According to ML-r²SCAN with HSE06's shift, amorphous Si64Fe23Zr13 oxide (remark: a learned potential made the glass; this method failed a lab check) has an estimated Tauc gap of 4.95 eV.
According to ML-r²SCAN with HSE06's shift, amorphous silicon barium aluminum oxynitride (Ba/(Si+Ba+Al) = 0.29, Al/(Si+Ba+Al) = 0.11, N/(N+O) = 0.81) (remark: a learned potential made the glass; this method failed a lab check) has an estimated Tauc gap of 3.73 eV.
According to ML-r²SCAN with HSE06's shift, amorphous Zn0.47Mg0.23W0.16Sn0.14O1.46 (remark: a learned potential made the glass; this method failed a lab check) has an estimated Tauc gap of 3.62 eV.
According to ML-r²SCAN with HSE06's shift, amorphous Zr0.62Si0.28Al0.1O1.95 (remark: a learned potential made the glass; this method failed a lab check) has an estimated Tauc gap of 5.37 eV.